Machine-learning estimates, not calculations

Task: estimate the estimated r2SCAN+rVV10 result for the interface between Ca(001) and ZrO2-terminated BaZrO3(001) (remark: this method failed a lab check: a work of adhesion's change between two substrates).
Answer: work of interfacial separation per unit area 1.01 J m⁻²